Predictions of a model fitted to DFT for real and hypothetical materials.

ML-r2SCAN+rVV10 run on Al6GaTe3S2 [C2/m, monoclinic], V_Ga^0 center, Ga-rich finished: E_f = 1.17 eV
ML-r²SCAN run on La3SeF3 [R-3, rhombohedral], V_La^0 center, La-rich finished: E_f = 1.71 eV
ML-r²SCAN run on YGaO3 [Pnma, orthorhombic], V_O^0 center, O-rich finished: E_f = 5.90 eV
ML-r²SCAN run on Cu2CdPbS4 [I-42m, tetragonal], V_Cd^0 center, Cd-rich finished: E_f = 2.26 eV
ML-r²SCAN run on Mg2HgZnS4 [I-42m, tetragonal], V_S^0 center, S-rich finished: E_f = 2.63 eV
ML-r²SCAN run on Nb8Cr8Cu7Ni [Pnma, orthorhombic], V_Nb^0 center, Nb-rich finished: E_f = 2.49 eV
ML-r²SCAN run on lutetium orthotantalate [P2_1/c, monoclinic], V_Lu^0 center, Lu-rich finished: E_f = 14.40 eV
ML-r²SCAN run on Ni2GaSe3 [Cc], neutral Ni vacancy, Ni-rich finished: E_f = 0.53 eV
ML-r²SCAN run on CuCd2AlS4 [I-42m, tetragonal], V_Cd^0 center, Cd-rich finished: E_f = 2.54 eV
ML-r2SCAN+rVV10 run on KAuPSeS2 [P21/m], neutral S vacancy, S-rich finished: E_f = 1.27 eV
ML-r²SCAN run on CuMg19SnGe19N40 [P1, triclinic], V_N^0 center, N-rich finished: E_f = 0.71 eV
ML-r2SCAN+U run on PbY4Ni3O14 [R-3m, rhombohedral], V_O^0 center, O-rich finished: E_f = 1.03 eV
ML-r²SCAN run on Ca3ZrSi2Ni6 [R-3m, rhombohedral], V_Ni^0 center, Ni-rich finished: E_f = 1.41 eV
ML-r²SCAN run on Ba3O2Cl [C2/m], neutral Ba vacancy, Ba-rich finished: E_f = 1.09 eV
ML-HSE06 run on Sr2AlSbS2 [Pnma, orthorhombic], V_S^0 center, S-rich finished: E_f = 4.34 eV
ML-r²SCAN run on Ti4ZnN2 [R-3m, rhombohedral], V_N^0 center, N-rich finished: E_f = 4.72 eV
ML-r²SCAN run on LaMg2Ge4Rh7 [P1, triclinic], V_La^0 center, La-rich finished: E_f = 4.26 eV
ML-r²SCAN run on CrCoRh6 [P4/mmm, tetragonal], V_Co^0 center, Co-rich finished: E_f = 1.80 eV
ML-r²SCAN run on SbCuHgGeS4 [I-4, tetragonal], V_S^0 center, S-rich finished: E_f = 1.46 eV
ML-r²SCAN run on Tl4MnRu3O14 [R-3m, rhombohedral], V_O^0 center, O-rich finished: E_f = 0.72 eV
ML-r²SCAN run on NaVO3 [R-3], neutral Na vacancy, Na-rich finished: E_f = 4.83 eV
ML-r²SCAN run on Li2P7Pt7O33 [P2_1/c, monoclinic], V_P^0 center, P-rich finished: E_f = 10.01 eV
ML-r2SCAN+U run on SiHgO3 [R-3, rhombohedral], V_O^0 center, O-rich finished: E_f = 2.75 eV
ML-r²SCAN run on ordered Sc0.125Ga0.875N [Cm, monoclinic], V_N^0 center, N-rich finished: E_f = 3.58 eV
ML-r²SCAN run on TiSn4O10 [P-1, triclinic], V_O^0 center, O-rich finished: E_f = 4.29 eV
ML-r2SCAN+U run on HfTiO3 [R-3], neutral O vacancy, O-rich finished: E_f = 6.67 eV
ML-r²SCAN run on Nb5Ru4P4 [I4/m], neutral P vacancy, P-rich finished: E_f = 3.88 eV
ML-r²SCAN run on Mg3Ni3Te4Pd3 [P4/mmm, tetragonal], V_Mg^0 center, Mg-rich finished: E_f = 1.56 eV
ML-r²SCAN run on Y3Ni2Ir7 [R-3m, rhombohedral], V_Ni^0 center, Ni-rich finished: E_f = 1.39 eV
ML-r²SCAN run on Fe6Ga2Al [C2/m, monoclinic], V_Fe^0 center, Fe-rich finished: E_f = 1.09 eV
ML-r²SCAN run on MgTeO4 [Pbcn, orthorhombic], V_O^0 center, O-rich finished: E_f = 2.32 eV
ML-r²SCAN run on MgB2C2 [P4/mbm], neutral Mg vacancy, Mg-rich finished: E_f = 2.89 eV